Within ML-r²SCAN+rVV10, CuAu(101)/La$_{2}$SiO$_{5}$($\bar{1}$01) (remark: this method failed a lab check) is found to have an ideal work of separation of 0.9 J m⁻².
Ga(010) on B-ended MoB2(0001) (rhombohedral MoB2 structure) was studied in ML-r²SCAN+rVV10 (remark: this method failed a lab check), where its ideal work of separation equals 2.3 J m⁻².
Ba(110) on TiO2(100) (rutile structure) was studied in ML-r²SCAN+rVV10 (remark: this method failed a lab check), where its ideal work of separation equals 1.6 J m⁻².
Within ML-r²SCAN+rVV10, Pt3Sn(111) on Sc2Si2O7(110) (thortveitite structure) (remark: this method failed a lab check) is found to have an ideal work of separation of 0.7 J m⁻².
Within ML-r²SCAN+rVV10, Ag(111)/NbSi$_{2}$(11$\bar{2}$1) (remark: this method failed a lab check) is found to have an ideal work of separation of 2.2 J m⁻².
Within ML-r²SCAN+rVV10, V(110) on TaN-ended Ta2N(11−21) (ε-Fe2N structure) (remark: this method failed a lab check) is found to have an ideal work of separation of 4.7 J m⁻².
CuZn(110)/HfGeO$_{4}$(001) was studied in ML-r²SCAN+rVV10 (remark: this method failed a lab check), where its ideal work of separation equals 0.7 J m⁻².
Within ML-r²SCAN+rVV10, Ir(001)/Ti-terminated Ti$_{5}$Si$_{3}$(0001) (remark: this method failed a lab check) is found to have an ideal work of separation of 5.5 J m⁻².
Within ML-r²SCAN+rVV10, Ga(010)/CaO(110) (remark: this method failed a lab check) is found to have an ideal work of separation of 1.5 J m⁻².
Ca(001) on GaN(11−20) (wurtzite structure) was studied in ML-r²SCAN+rVV10 (remark: this method failed a lab check), where its ideal work of separation equals 1.8 J m⁻².
Re(0001)/SnO$_{2}$(101) was studied in ML-r²SCAN+rVV10 (remark: this method failed a lab check), where its ideal work of separation equals 2.7 J m⁻².
Within ML-r²SCAN+rVV10, Cd(0001) on ReO3(110) (rhenium trioxide structure) (remark: this method failed a lab check) is found to have an ideal work of separation of 0.6 J m⁻².